Estimates for ideal, clean interfaces

Task: estimate the estimated r²SCAN+rVV10 result for orthorhombic MgB₄ (001) on a tetragonal KInTe₂ (110) substrate.
Answer: work of separation per unit area 1.11 J/m²

Q: What does estimated r²SCAN+rVV10 give for orthorhombic ScAlO₃ (001) on a hexagonal CaAgAs (101̄0) substrate?
A: The work of separation per unit area is 1.08 J/m².

Task: estimate the estimated r²SCAN+rVV10 result for the HfSi₂ (101)/Au (111) interface (remark: this method has passed no lab check, and failed one on pairs that react).
Answer: interface separation energy 2.5 J/m²

Q: What does estimated r²SCAN+rVV10 give for body-centered cubic Ta (110) on a bct In (101) substrate?
A: The work of separation per unit area is 2.82 J/m².

Task: estimate the estimated r²SCAN+rVV10 result for Pmmn Cu3Al(001) on C2/c LaNbO4(110) (remark: this method failed a lab check: work of separation).
Answer: work of separation per unit area 1 J/m²

Task: estimate the estimated r²SCAN+rVV10 result for tetragonal GeO₂ (100) on an orthorhombic SrSnO₃ (010) substrate.
Answer: work of separation per unit area 1.12 J/m²

Q: What does estimated r²SCAN+rVV10 give for P-3m1 Ta2C(01-11) on P63/mmc NbSe2(0001)?
A: The work of separation per unit area is 1.96 J/m².

Task: estimate the estimated r²SCAN+rVV10 result for cubic NiAl (110) on a pyrochlore Bi₂Ir₂O₇ (110) substrate.
Answer: work of separation per unit area 2.92 J/m²

Q: What does estimated r²SCAN+rVV10 give for Fm-3m BaTe(100) on R-3 ZnTiO3(10-14)?
A: The work of separation per unit area is 0.66 J/m².

Task: estimate the estimated r²SCAN+rVV10 result for B2 HoHg (100) on a cubic antiperovskite K₃OI (100) substrate (remark: this method failed a lab check: work of separation).
Answer: work of separation per unit area 1.72 J/m²

Q: What does estimated r²SCAN+rVV10 give for cubic LaPb₃ (100) on a cubic TiN (100) substrate?
A: The work of separation per unit area is 1.15 J/m².

Task: estimate the estimated r²SCAN+rVV10 result for face-centered cubic Al (111) on a rhombohedral Y₂C (0001) substrate.
Answer: work of separation per unit area 2.42 J/m²

Q: What does estimated r²SCAN+rVV10 give for cubic TbNiSb (100) on a cubic CdTe (100) substrate?
A: The work of separation per unit area is 1.25 J/m².

Q: What does estimated r²SCAN+rVV10 give for tetragonal MgF₂ (101) on a rhombohedral KLaTe₂ (0001) substrate?
A: The work of separation per unit area is 0.21 J/m².

Task: estimate the estimated r²SCAN+rVV10 result for hexagonal InN (0001)A on a hexagonal SrIn₂P₂ (0001) substrate.
Answer: work of separation per unit area 2.2 J/m²

Q: What does estimated r²SCAN+rVV10 give for orthorhombic TiGe₂ (010) on a cubic FeSi (110) substrate (remark: this method failed a lab check: work of separation)?
A: The work of separation per unit area is 2.75 J/m².

Q: What does estimated r²SCAN+rVV10 give for Pm-3m CoGa(111) on R-3m RbSmO2(0001) (remark: this method failed a lab check: work of separation)?
A: The work of separation per unit area is 0.55 J/m².

Q: What does estimated r²SCAN+rVV10 give for orthorhombic Pb₂OClF (010) on an orthorhombic perovskite KNbO₃ (100) substrate?
A: The work of separation per unit area is 0.41 J/m².

Q: What does estimated r²SCAN+rVV10 give for Pm-3m NbO(110) on Pbcn Mo2C(101)?
A: The work of separation per unit area is 3.52 J/m².

Q: What does estimated r²SCAN+rVV10 give for body-centered cubic V (100) on an orthorhombic PbCl₂ (100) substrate (remark: this method failed a lab check: work of separation)?
A: The work of separation per unit area is 1.54 J/m².

Q: What does estimated r²SCAN+rVV10 give for orthorhombic Gd₃NbO₇ (010) on an orthorhombic perovskite NaMgF₃ (101) substrate?
A: The work of separation per unit area is 1.16 J/m².

Q: What does estimated r²SCAN+rVV10 give for hexagonal KSnAs (101̄0) on a trigonal CaMg₂As₂ (101̄1) substrate?
A: The work of separation per unit area is 0.73 J/m².

Task: estimate the estimated r²SCAN+rVV10 result for Pm-3m RuAl(110) on Cmc21 BaZnF4(010) (remark: this method failed a lab check: work of separation).
Answer: work of separation per unit area 0.57 J/m²

Task: estimate the estimated r²SCAN+rVV10 result for orthorhombic NiSi (111) on a hexagonal Zr (101̄0) substrate.
Answer: work of separation per unit area 4.23 J/m²